Neural-network predictions:

When Sb vacancy diffusion in Ta7Sb6 (R-3m) (path: the easiest) is calculated with ML-r²SCAN on a learned potential's paths, the migration barrier is 1.68 eV.
We ran ML-r²SCAN on a learned potential's paths on Lu hopping between interstitial positions in GaLu3O6 (R-3) (ion charge: 1, path: the easiest) and found that its migration barrier is 1.39 eV.